Surrogate-model predictions

A La(Zr)-Be(i) pair in ordered Hf0.5Zr0.5O2 [Pc, monoclinic] (ordered alloy structure) was studied in ML-predicted HSE06, where its pairing energy for Fermi level at the conduction band minimum (> 0 is attractive) equals 0.25 eV. Within ML-estimated HSE06, Ge on In's site next to S on O's site in bixbyite In2O3 [Ia-3] (remark: shallow levels aren't counted) is found to have a (+5/+3) level's depth below the conduction band minimum of 2.03 eV. Within estimated HSE06, Na on La's site next to Sc on La's site in hexagonal La2O3 [P-3m1] (remark: shallow levels aren't counted) is found to have a (0/-2) level relative to the valence band maximum of 1.26 eV. An Ag(Al)-Zn(Al) pair in wurtzite AlN [P6_3mc, hexagonal] was studied in ML-predicted HSE06 (remark: shallow levels aren't counted), where its (+1/0) level relative to the valence band maximum equals 0.31 eV. In on C's site next to interstitial N in 3C-SiC [F-43m] was studied in ML-HSE06, where its pairing energy for (In(C)-N(i))⁺² formed from In(C)⁺¹ + N(i)⁺¹ (> 0 is attractive) equals 0.71 eV. Within ML-HSE06, As on Zr's site next to Zn on Zr's site in monoclinic ZrO2 [P21/c] (remark: shallow levels aren't counted) is found to have a (+2/+1) level's depth below the conduction band minimum of 4.84 eV. A V(O)-Cr(i) pair in monoclinic Ga2O3 was studied in ML-predicted HSE06, where its pairing energy for Fermi level at the host's own trapped hole's level (> 0 is attractive) equals -1.51 eV. Within ML-HSE06, P on O's site next to a vacancy of In in InGaZnO4 [P2/m] (an ordered alloy) is found to have a pairing energy for (P(O)-V(In))⁺⁵ formed from P(O)⁺⁵ + V(In)⁰ (> 0 is attractive) of 5.92 eV. Within ML-estimated HSE06, an Al(Hf)-O(i) pair in monoclinic HfO2 [P2_1/c, monoclinic] (remark: shallow levels aren't counted) is found to have a (0/-1) level relative to the valence band maximum of 1.48 eV. Within ML-estimated HSE06, In on Ga's site next to La on Ga's site in zinc-blende GaAs [F-43m] is found to have a pairing energy for (In(Ga)-La(Ga))⁰ formed from In(Ga)⁰ + La(Ga)⁰ (> 0 is attractive) of -0.03 eV. Within ML-estimated r2SCAN, In migration by the interstitial mechanism in BeO [P63mc] (wurtzite, charge +3) is found to have a migration barrier of 1.8 eV. Within estimated r2SCAN, diffusion of zinc-site indium via zinc vacancies in wurtzite ZnO (1- charge state) is found to have a migration barrier of 1.18 eV. Within ML-HSE06, a Nb(Si)-V(O) pair in sinoite (Si2N2O) is found to have a pairing energy for (Nb(Si)-V(O))⁻¹ formed from Nb(Si)⁻¹ + V(O)⁰ (> 0 is attractive) of 1.47 eV. Within ML-estimated r2SCAN, migration of the chromium interstitial in fluorite-type CaF2 (3+ charge state) is found to have a migration barrier of 2.13 eV. Within ML-estimated HSE06, Be on C's site next to interstitial Cl in C [Fd-3m] (remark: shallow levels aren't counted) is found to have a (0/-1) level relative to the valence band maximum of 2.09 eV. N on O's site next to a vacancy of Si in alpha-quartz SiO2 [P3221] was studied in ML-HSE06 (remark: shallow levels aren't counted), where its (0/-1) level relative to the valence band maximum equals 3.77 eV. Fe on Ti's site next to interstitial Li in tetragonal SrTiO3 [I4/mcm] was studied in ML-estimated HSE06, where its pairing energy for (Fe(Ti)-Li(i))⁺¹ formed from Fe(Ti)⁰ + Li(i)⁺¹ (> 0 is attractive) equals 0.15 eV. Within ML-HSE06, migration of the fluorine interstitial in anatase TiO2 (1- charge state) is found to have a migration barrier of 0.55 eV. P migration by the interstitial mechanism in MoS2 [P63/mmc] (bulk 2H, charge +3) was studied in ML-estimated r2SCAN, where its migration barrier equals 1.39 eV. Migration of the hafnium interstitial in zinc-blende GaP (2+ charge state) was studied in ML-HSE06, where its migration barrier equals 1.75 eV. A Li(Al)-N(O) pair in α-Al2O3 [R-3c, rhombohedral] was studied in surrogate HSE06, where its pairing energy for (Li(Al)-N(O))⁺³ formed from Li(Al)⁰ + N(O)⁺³ (> 0 is attractive) equals 3.85 eV. A Sc(La)-Cl(i) pair in rhombohedral LaAlO3 [R-3c, rhombohedral] was studied in estimated HSE06, where its pairing energy for (Sc(La)-Cl(i))⁻¹ formed from Sc(La)⁰ + Cl(i)⁻¹ (> 0 is attractive) equals 0.64 eV. A Mg(Si)-Zr(Si) pair in β-Si3N4 [P6_3/m, hexagonal] was studied in ML-estimated HSE06, where its pairing energy for Fermi level at the valence band maximum (> 0 is attractive) equals 0.71 eV. An In(Zn)-P(Zn) pair in zinc-blende ZnSe [F-43m, cubic] was studied in ML-HSE06, where its pairing energy for Fermi level in the middle of the gap (> 0 is attractive) equals -0.16 eV.